AlRh₂Y in P4/mmm was studied in ML-r2SCAN meta-GGA, where its shear modulus equals 61 GPa.